Machine-learning estimates, not calculations

1. GaN, Mg_Ga-H_i associate: estimated HSE06 pairing energy (neutral pair from neutral constituents, isolated defects minus complex) 4.18 eV
2. wurtzite AlN [P63mc], Cl on N's site next to Li on Al's site: estimated HSE06 pairing energy (neutral pair from neutral constituents, isolated defects minus complex) 9.88 eV